Values estimated by a neural network for real and hypothetical materials

## K6SeS5 in P-62m, No. 189
ML-HSE results
estimated band-gap energy (incl. SOC): 2.33 eV